ML-r2SCAN predicts that Sc7Ga16Ge2Ir2Os6 (P4/nmm) has a shear modulus of 68 GPa.
ML-r2SCAN gives VK3O3S (P2_1/m) an estimated band gap of 3.46 eV.
ML-r2SCAN gives Ca3Ge2B6O16 (P-1) (at 300 K) an isotopically pure lattice thermal conductivity of 4.9 W/(m K).
ML-r2SCAN predicts that Se-doped Al at 550 K has a free energy of segregation to grain boundaries of -0.91 eV.